Rough figures, taken from calculations and perturbed at random.

In this work, the migration barrier for 3D percolation for vacancy-mediated Cr diffusion on the W sublattice in tungsten (remark: The final single points moved r2SCAN's barrier by +0.25 eV, so it depends on the k-points, or on which electronic state a run finds) at the approximate r2SCAN level is 1.64 eV.
We report the approximate HSE06 migration barrier in the (0 0 1) plane for diffusion of interstitial Ar in bulk 2H-tungsten disulphide (charge state 0) (remark: r2SCAN's barrier changed by -0.38 eV from the smaller supercell to the larger, so it may not be converged in the cell's size) as 1.82 eV.
The predicted mean segregation energy ΔE_seg per point defect for a (10-11) grain boundary in Ru with C at interstitial site 1, in a 2-fold supercell, using approximate r2SCAN (VASP, on a learned potential's structure, coarse mesh), is about -0.89 eV.
Within the approximate r2SCAN approximation, the energy of segregation from the silicon interior to the interface for Li as an interstitial at the interface of Si0.75Ge0.25 on Si(110) (1.19×10¹⁴ per cm²) (remark: the alloy is an ordered stand-in) takes the value -0.09 eV.
For the monovacancy formation energy of vacancy-mediated Si diffusion on the Ta sublattice in bcc tantalum metal, approximate r2SCAN yields about 2.58 eV.
With exchange and correlation described by approximate r2SCAN, the dopant energy on the Si lattice site in the third Si atomic layer from the interface, relative to the primary interface site for a substitutional Pb impurity (Ge or Si site) at the Si0.75Ge0.25-on-Si(001) interface (incorporated dose: 1.69x10^14 at/cm2) (remark: the alloy is an ordered stand-in) is about 0.02 eV.
We report the approximate HSE06 (0/−1) CTL above the VBM for N-site C paired with Al-site Hf in aluminum nitride as about 5.57 eV.
System: an Al vacancy paired with a N vacancy in aluminum nitride; functional: approximate HSE06; (0/−1) CTL below the CBM: 3.43 eV.
